To the reader: each result here is what a machine-learned model estimates the named functional would give, not a calculation or measurement. Some random noise has been added.

The pair dissociation energy (energy needed to split the neutral pair into isolated neutral defects) obtained with surrogate hybrid DFT (HSE06) for Sb on the Se sublattice paired with a single Ag adatom at nearest-neighbour distance in WSe₂ monolayer is 2.1 eV.
Here the binding energy (positive if they attract) (between neutral defects) for a substitutional Mo atom complexed with a substitutional Sr atom in diamond cubic elemental silicon is given by surrogate hybrid DFT (HSE06) as 2.7 eV.
If surrogate r²SCAN+rVV10 is used for the Pt (111)/ZrO₂ (001) (baddeleyite structure) interface with 2.8e14 F atoms per square centimetre (remark: this method failed a lab check: a work of adhesion's change between two substrates), the resulting work of separation (relaxed, with the impurity staying on whichever surface gives the lower energy) is 1.8 J/m^2.
With surrogate hybrid DFT (HSE06), the pairing energy (> 0 is attractive) for neutral pair from neutral constituents for a pair made of a germanium-on-titanium substitution and a tungsten-on-titanium substitution in anatase (titanium dioxide) is 0.83 eV.
When the Rh (111)/TiO₂ (110) (rutile structure) interface after the addition of F at 9.1 atoms per nm² (remark: this method failed a lab check: a work of adhesion's change between two substrates) is treated with surrogate r²SCAN+rVV10, the relaxed separation energy per unit area is about 1.11 J/m^2.
At the surrogate hybrid DFT (HSE06) level, the binding energy E_b (neutral defects, energy released on pairing) for the tantalum–yttrium complex (Ta_W–Y_W) in 2H-S2W is about 0.2 eV.
Within surrogate DFT (r2SCAN), the dopant segregation energy (positive if the dopant prefers the semiconductor interior to every interface site) for Mn at an interstitial site at the buried interface of Au₂Ga-covered Si (110) (remark: an idealized interface) comes to -0.75 eV.
Estimated complex binding energy (positive = bound) for neutral defects for Y on Ge's site next to interstitial Cu in diamond-cubic Ge (Fd-3m) (surrogate hybrid DFT (HSE06)): about 2.89 eV.
Note that the surrogate hybrid DFT (HSE06) E$_{b}$ for neutral pair from neutral constituents (energy released on pairing) for a complex of Li at the Ti position and S at the O position in rutile titanium dioxide (P4$_{2}$/mnm, No. 136) is 1.28 eV.
